Surrogate-model predictions

Crystal	Space group	System	Theory	Migration barrier [eV]
TeZn	-	interstitial Co diffusion, +3 charge state	ML-predicted r2SCAN	1.05
tetragonal OSn	-	interstitial Hf diffusion, +3 charge state	ML-estimated r2SCAN	1.18
CaF2	Fm-3m	Si migration by the interstitial mechanism, fluorite-type, charge -2	ML-estimated r2SCAN	0.96
4H-CSi	-	interstitial P diffusion, +2 charge state	estimated HSE06	1.69